Surrogate-model predictions

SrCN$_2$ (01$\bar{1}$2)/SnO$_2$ (110) junction; estimated r2SCAN+rVV10; work of interfacial separation 1.1 J/m2
NbGa$_3$ (112)/cubic GaN (110) junction; estimated r2SCAN+rVV10 (remark: this method failed a lab check: work of separation); work of interfacial separation 2 J/m2
Pm-3m PdCu3(100) on P-3m1 Sb2Te(0001); estimated r2SCAN+rVV10; work of interfacial separation 1.6 J/m2
BaNbO$_3$ (100)/cubic C (111) junction; estimated r2SCAN+rVV10 (remark: this method failed a lab check: work of separation); work of interfacial separation 3.4 J/m2